Approximate values: calculated results with some random noise added.

Q: What is the approximate DFT-HSE06 metastable transition level ε(5+/6+) measured down from the CBM for C on O's site next to Zr on Hf's site in monoclinic HfO2 (P21/c) (remark: C_O–Zr_Hf(+6) has rearranged away from the named sites; C_O–Zr_Hf(+6) may not be converged)? A: about 3.09 eV.
With approximate DFT-HSE06, the metastable transition level ε(1+/2+) measured down from the CBM for S on O's site next to interstitial F in alpha-quartz SiO2 (P3221) is 7.70 eV.
For Mg on Ti's site next to Y on Ti's site in anatase TiO2 (I41/amd), we find the approximate DFT-HSE06 metastable transition level ε(3-/2-) measured down from the CBM to be 2.48 eV.
Based on approximate DFT-HSE06, the metastable transition level ε(2+/3+) measured down from the CBM for the Sr–Al complex (Sr(Hf)–Al(Hf)) in HfO₂ (No. 29) (remark: the host may rearrange around Al_Hf–Sr_Hf(+3)) is estimated at about 5.2 eV.
The approximate DFT-HSE06 data give the metastable transition level ε(0/1+) measured down from the CBM for C on N's site next to Ca on Al's site in wurtzite AlN (P63mc) as about 4.86 eV.
In the case of F on O's site next to Sr on Hf's site in HfZrO4 (Pc, an ordered alloy), the metastable transition level ε(3-/2-) measured down from the CBM from approximate DFT-HSE06 is 0.17 eV.
Modelling the H–Y complex (Hᵢ–Y(Ca)) in fluorite CaF₂ (remark: Y_Ca–H_i(+2) is lower with its parts further apart) with approximate DFT-HSE06, one finds that the metastable transition level ε(1+/2+) measured down from the CBM is 3.89 eV.
Turning to the N–Mg complex (N(O)–Mg(Ga)) in beta-Ga₂O₃ (remark: Mg_Ga–N_O(+1) is lower with its parts further apart; Mg_Ga–N_O(+1) has rearranged away from the named sites; the host may rearrange around Mg_Ga–N_O(+1)), the approximate DFT-HSE06 metastable transition level ε(1+/2+) measured down from the CBM amounts to about 2.56 eV.
The predicted metastable transition level ε(3+/4+) measured down from the CBM for the Sr–C complex (Sr(Hf)–C(O)) in HfO₂ (No. 29) (remark: C_O–Sr_Hf(+4) has rearranged away from the named sites; C_O–Sr_Hf(+4) may not be converged), using approximate DFT-HSE06, is about 2.47 eV.
What does approximate DFT-HSE06 give for the metastable transition level ε(0/1+) measured down from the CBM of the La–Al complex (La(Sr)–Al(Ti)) in tetragonal SrTiO₃ (remark: sensitive to the host's soft mode; the perfect host can distort, which the reference lacks)? 2.80 eV.
The approximate DFT-HSE06 value of the metastable transition level ε(1-/0) measured down from the CBM for the O–B complex (O(N)–B(Si)) in β-Si₃N₄ is about 0.06 eV.
Checked the approximate DFT-HSE06 metastable transition level ε(0/1+) measured down from the CBM for Ga on Al's site next to Hf on Al's site in alpha-Al2O3 (R-3c) and got about 1.49 eV.
For reference, the approximate DFT-HSE06 metastable transition level ε(1+/2+) measured down from the CBM for the H–F complex (Hᵢ–F(O)) in HfO₂ (No. 29) is about 0.78 eV.
The short answer is that the approximate DFT-HSE06 metastable transition level ε(2-/1-) measured down from the CBM for the Mg–Ga complex (Mg(Zr)–Ga(Zr)) in monoclinic ZrO₂ (remark: the host may rearrange around Ga_Zr–Mg_Zr(-1)) is about 3.05 eV.
For the P–N complex (P(In)–N(P)) in cubic InP (No. 216), the metastable transition level ε(1+/2+) measured down from the CBM expected from approximate DFT-HSE06 is about 0.6 eV.
